Surrogate-model predictions

According to estimated r2SCAN+rVV10, tetragonal BaNb₄O₆ (001) deposited on tetragonal Pd₄Se (001) has an interfacial work of separation of 1.73 J/m^2.
According to estimated r2SCAN+rVV10, L21 Co₂MnSn (100) deposited on cubic HfC (100) has an interfacial work of separation of 3.46 J/m^2.
According to estimated r2SCAN+rVV10, Au (111) in contact with α-cristobalite-type SiO₂ (101) (remark: this method failed a lab check: a work of adhesion's change between two substrates) has an interfacial work of separation of 0.34 J/m^2.
According to estimated r2SCAN+rVV10, P6/mmm MgB2(10-10) on Fm-3m LiI(100) (remark: this method failed a lab check: work of separation) has an interfacial work of separation of 0.63 J/m^2.
According to estimated r2SCAN+rVV10, Cd(0001) on CaF2(110) (fluorite structure) (remark: this method failed a lab check: a work of adhesion's change between two substrates) has an interfacial work of separation of 0.39 J/m^2.
At the estimated r2SCAN+rVV10 level, orthorhombic NiGe (001) deposited on ζ-Fe2N-type W₂C (010) shows an interfacial work of separation of 3.47 J/m^2.
At the estimated r2SCAN+rVV10 level, orthorhombic Nb₃B₄ (001) deposited on tetragonal Ti₅Si₄ (001) shows an interfacial work of separation of 4.28 J/m^2.
According to estimated r2SCAN+rVV10, Pnma IrGe(011) on Im-3m K(110) has an interfacial work of separation of 1.34 J/m^2.
At the estimated r2SCAN+rVV10 level, P63/mmc YSF(10-10) on R-3m KYS2(10-14) shows an interfacial work of separation of 0.48 J/m^2.
At the estimated r2SCAN+rVV10 level, orthorhombic PdS₂ (001) deposited on cubic Rb₂Se (110) shows an interfacial work of separation of 0.37 J/m^2.
According to estimated r2SCAN+rVV10, C54 RuAl₂ (001) deposited on rhombohedral BaTiO₃ (112̄0) has an interfacial work of separation of 1.17 J/m^2.
According to estimated r2SCAN+rVV10, hexagonal Sc₅Ge₃ (0001) deposited on monoclinic TaAs₂ (201̄) has an interfacial work of separation of 2.55 J/m^2.
According to estimated r2SCAN+rVV10, tetragonal Ti₅Si₄ (101) deposited on cubic RhSi (110) has an interfacial work of separation of 3.45 J/m^2.
According to estimated r2SCAN+rVV10, Ni (111) in contact with TiAl-terminated Ti₃AlN (001) (remark: this method has passed no lab check, and failed one on pairs that react) has an interfacial work of separation of 4.18 J/m^2.
At the estimated r2SCAN+rVV10 level, bct In (101) deposited on cubic LaH₂ (111) shows an interfacial work of separation of 1.44 J/m^2.
According to estimated r2SCAN+rVV10, V(110) on WO3(001) (monoclinic tungsten trioxide structure) (remark: this method failed a lab check: a work of adhesion's change between two substrates) has an interfacial work of separation of 3.12 J/m^2.
According to estimated r2SCAN+rVV10, hexagonal NbAu₂ (101̄0) deposited on orthorhombic PtF₄ (010) (remark: this method failed a lab check: work of separation) has an interfacial work of separation of 5.32 J/m^2.
According to estimated r2SCAN+rVV10, Pa-3 CuS2(100) on I4/mmm Cs2HgO2(101) (remark: this method failed a lab check: work of separation) has an interfacial work of separation of 0.3 J/m^2.
According to estimated r2SCAN+rVV10, P63/mmc Ru(10-10) on Fm-3m Ag(100) has an interfacial work of separation of 2.97 J/m^2.
At the estimated r2SCAN+rVV10 level, Fm-3m Fe3Si(111) on Pm-3m NbRh3(111) shows an interfacial work of separation of 4.34 J/m^2.
According to estimated r2SCAN+rVV10, tetragonal Ta₅Si₃ (110) deposited on orthorhombic Al₂TiO₅ (010) (remark: this method failed a lab check: work of separation) has an interfacial work of separation of 1.79 J/m^2.
According to estimated r2SCAN+rVV10, P63/mmc Tc(0001) on I4/mcm Ta2B(211) has an interfacial work of separation of 5.47 J/m^2.
According to estimated r2SCAN+rVV10, Ir (111) in contact with MgGa₂O₄ (001) (remark: this method failed a lab check: a work of adhesion's change between two substrates) has an interfacial work of separation of 1.08 J/m^2.
According to estimated r2SCAN+rVV10, tetragonal TiAl₃ (001) deposited on rhombohedral CaUO₄ (011̄2) (remark: this method failed a lab check: work of separation) has an interfacial work of separation of 2.2 J/m^2.
At the estimated r2SCAN+rVV10 level, CuAu (101) in contact with β-silicon nitride-type Si₃N₄ (0001) (remark: this method failed its lab check) shows an interfacial work of separation of 1.31 J/m^2.
According to estimated r2SCAN+rVV10, tetragonal VNi₃ (001) deposited on orthorhombic Ag₃Sn (001) has an interfacial work of separation of 2.97 J/m^2.
According to estimated r2SCAN+rVV10, cubic TiC (100) deposited on tetragonal LuPO₄ (110) (remark: this method failed a lab check: work of separation) has an interfacial work of separation of 0.68 J/m^2.
At the estimated r2SCAN+rVV10 level, face-centered cubic Ni (110) deposited on hexagonal LaSeF (101̄0) (remark: this method failed a lab check: work of separation) shows an interfacial work of separation of 0.63 J/m^2.
According to estimated r2SCAN+rVV10, cubic Laves phase MgCu₂ (100) deposited on trigonal CdAs₂O₆ (101̄0) (remark: this method failed a lab check: work of separation) has an interfacial work of separation of 3.59 J/m^2.
According to estimated r2SCAN+rVV10, hexagonal La (0001) deposited on cubic Rb₂PtCl₆ (110) (remark: this method failed a lab check: work of separation) has an interfacial work of separation of 2.5 J/m^2.
According to estimated r2SCAN+rVV10, Mo (110) in contact with CdF₂ (111) (remark: this method failed a lab check: a work of adhesion's change between two substrates) has an interfacial work of separation of 1.36 J/m^2.
At the estimated r2SCAN+rVV10 level, rhombohedral Y₂C (0001) deposited on trigonal La₂O₂S (011̄1) (remark: this method failed a lab check: work of separation) shows an interfacial work of separation of 1.22 J/m^2.